Crystal, Symmetry, Case, Theory, Remark, Result
"a-ZrO2/CoRe interface, with 2 interfacial O atoms per nm²", -, -, ML-DFT (r2SCAN), a learned potential made the glass; this method failed a lab check, effective work function 4.49 eV
HfB2 (0001) with an Al (110) overlayer, -, -, ML-r2SCAN+rVV10, this method failed a lab check, ideal work of separation 3.98 J/m^2
Cu9Al5Ge2, "Pm, no. 6", -, ML-DFT (r2SCAN), -, ΔEf -0.09 eV/atom
antimony, "R-3m, no. 166", dilute Si dopant, ML-r2SCAN+rVV10, -, ΔH_sol (elemental solute reference) 0.69 eV
Be (0001)/PbF2 (111) stack, -, -, ML-r2SCAN+rVV10, this method failed a lab check, ideal work of separation 0.69 J/m^2
amorphous Zn54In29Co17 oxide, -, -, ML-DFT (r2SCAN), a learned potential made the glass, static dielectric constant 14.2
amorphous Ge42Si12Se28S18, -, -, an ML model of a learned potential, -, density 3.82 g/cc
YScO3, Pnma, Rh on Sc's site, ML-hybrid DFT (HSE06), further charges may be stable, (+/0) level relative to the valence band maximum 1.33 eV
TiScMnO5, "P212121, no. 19", -, ML-r2SCAN+U, -, me* 4.5 m_e
(11-20)-oriented Ga9Ir2Sr surface, "P6/mmm, no. 191", -, ML-DFT (r2SCAN), -, γ_surf 1.02 J/m^2
Mo8Al15FeO48, "C2, no. 5", -, ML-hybrid DFT (HSE06), -, estimated Eg 3.51 eV
"amorphous Hf–Al–Zr–O (15.8 at.% Hf, 15.8 at.% Al, 4.3 at.% Zr and 64 at.% O)", -, -, ML-r2SCAN+rVV10, a learned potential made the glass, density 6.69 g/cc